Predictions of a model fitted to DFT for real and hypothetical materials:

the LuPS4 bilayer was studied in ML-r2SCAN+rVV10 (remark: this method failed a lab check), where its work of separation W_sep equals 0.228 J m⁻².

Within ML-r2SCAN+rVV10, the LiAlBr4O12 bilayer (remark: this method failed a lab check) is found to have a work of separation W_sep of 0.467 J m⁻².